Estimates, from a fitted model

Columns: ML-estimated bulk modulus [GPa]; ML-estimated average atomic volume [Å³]
Pd2Mo3C = 290 13.35
NdRu4Te12 = 80 25.2
Ba2CaBN3 = 63 18.69
CrAsO4 (Cmcm) = 90 11.26
Ta2O2(S2O5)(SO3)2 = 25 14.54
B0.7La0.3Ru4P12 = 180 14.74
Ca2P = 49 27.2
ZnFe2S4 = 75 18.16
Bi2SeI = 38 34.1
ZnO0.41Se0.59 = 90 17.77
Pt4W3 (I4/mmm) = 310 15.21
Ce4As3 = 72 26.9
In2Se5 (Cc) = 23 27.7
ErZn3P3 (P63/mmc, hexagonal) = 75 19.34
As3La = 62 23.8
HgS0.4Se0.6 (F-43m, cubic) = 58 26.8
SmAlPd4 = 140 16.97
Mg6Cr6Cd5Se20 = 65 23.1
Sn2Pt3Se2 = 90 20.2
Ni2Br3O (P4132, cubic) = 34 20.5
Pd0.9Ir0.1 = 200 14.65
Ti2AlNb0.17N0.83 = 170 13.57
Ta0.28W0.72B = 340 10.38
Al2.01SiO1.9F4.1H0.43 = 80 11.09